Within ML-r2SCAN, Si$_3$C$_2$ (space group Pnna, #52) is found to have an effective mass of holes of 0.56 mₑ.
Within ML-r2SCAN+U+rVV10, RbMgVI$_6$ (space group C2, #5) is found to have an effective mass of holes of 3.02 mₑ.
Within ML-r2SCAN+rVV10, C$_{16}$H$_{10}$ClNO$_2$ (space group P1, #1) is found to have an effective mass of holes of 8.1 mₑ.
Within ML-r2SCAN+rVV10, CH$_4$FMgNa$_3$O$_7$P$_2$ (space group P2$_1$/m, #11) is found to have an effective mass of holes of 14.4 mₑ.
CaAl2O4 (space group Pnma) was studied in ML-r2SCAN, where its effective mass of holes equals 2.74 mₑ.
Within ML-r2SCAN+rVV10, NiC2NH2Y (space group P-1) is found to have an effective mass of holes of 1.17 mₑ.
Within ML-r2SCAN, Ba2YbSbO6 (space group P21/c) is found to have an effective mass of holes of 4.9 mₑ.
Within ML-r2SCAN, Nb$_2$Ru$_3$Si$_2$ (space group R3m, #160) is found to have an effective mass of holes of 0.62 mₑ.
Mg(IO$_3$)$_2$ (space group P2$_1$, #4) was studied in ML-r2SCAN, where its effective mass of holes equals 5.2 mₑ.
LaPaGe$_2$O$_8$ (space group I$\bar{4}$m2, #119) was studied in ML-r2SCAN, where its effective mass of holes equals 2.36 mₑ.
Within ML-r2SCAN+rVV10, CsLiSiTeS$_2$ (space group P$\bar{1}$, #2) is found to have an effective mass of holes of 1.87 mₑ.
Within ML-r2SCAN+rVV10, In$_4$Se$_3$S (space group Pmn2$_1$, #31) is found to have an effective mass of holes of 0.78 mₑ.
AgSrNb2O6F (space group Immm) was studied in ML-r2SCAN, where its effective mass of holes equals 3.7 mₑ.
K14NaScI2Br16 (space group P21) was studied in ML-r2SCAN+rVV10, where its effective mass of holes equals 10.4 mₑ.
Within ML-r2SCAN+U+rVV10, Tl2VBr5Cl (space group I4mm) is found to have an effective mass of holes of 1.54 mₑ.
Within ML-r2SCAN, BaYON (space group R3m, #160) is found to have an effective mass of holes of 1.30 mₑ.
Within ML-r2SCAN, Cu$_2$Ta$_2$O$_7$ (space group C2/m, #12) is found to have an effective mass of holes of 6.3 mₑ.
Within ML-r2SCAN+rVV10, Ba$_2$TeSe (space group R$\bar{3}$m, #166) is found to have an effective mass of holes of 0.79 mₑ.
BaLaSb$_2$Se$_6$ (space group P2$_1$/c, #14) was studied in ML-r2SCAN+rVV10, where its effective mass of holes equals 0.75 mₑ.
Within ML-r2SCAN, EuVO$_4$ (space group P2$_1$/c, #14) is found to have an effective mass of holes of 9.6 mₑ.
Cs$_2$Np$_2$UAl$_2$S$_9$ (space group Cmc2$_1$, #36) was studied in ML-r2SCAN+rVV10, where its effective mass of holes equals 9.4 mₑ.
RbTlH$_2$Cl$_4$ (space group I422, #97) was studied in ML-r2SCAN+rVV10, where its effective mass of holes equals 0.92 mₑ.
Cs$_2$Li$_2$NpTe$_4$ (space group C2/m, #12) was studied in ML-r2SCAN+rVV10, where its effective mass of holes equals 1.42 mₑ.
Within ML-r2SCAN, BeAl$_2$SiN$_4$ (space group Pc, #7) is found to have an effective mass of holes of 1.61 mₑ.
Within ML-r2SCAN+rVV10, LiGeCl3 (space group R3c) is found to have an effective mass of holes of 2.17 mₑ.
Within ML-r2SCAN, KPbBrF$_2$ (space group Cmcm, #63) is found to have an effective mass of holes of 2.83 mₑ.
CsCuTcBr$_6$ (space group P312, #149) was studied in ML-r2SCAN+rVV10, where its effective mass of holes equals 17.1 mₑ.
Within ML-r2SCAN, Rb$_2$MnSe$_2$S (space group C2/m, #12) is found to have an effective mass of holes of 2.02 mₑ.
MgCd$_3$S$_4$ (space group I$\bar{4}$2m, #121) was studied in ML-r2SCAN+rVV10, where its effective mass of holes equals 1.09 mₑ.
Within ML-r2SCAN+rVV10, Pb(NO$_3$)$_3$·3H$_2$O (space group R$\bar{3}$, #148) is found to have an effective mass of holes of 14.4 mₑ.
Cs$_2$O (space group Pnma, #62) was studied in ML-r2SCAN, where its effective mass of holes equals 3.8 mₑ.
Within ML-r2SCAN, Mg$_4$CuNiF$_{12}$ (space group P3, #143) is found to have an effective mass of holes of 32.0 mₑ.